Estimates for ideal, clean interfaces

formula & method & work of separation [J/m²] \\
\hline
Co₂MnSn(111) grown on Tc(10-11) & ML-predicted r2SCAN+rVV10 & 5 \\
Fm-3m Fe3Si(100) on I4/mcm Ta2B(001) & ML-predicted r2SCAN+rVV10 & 5.4 \\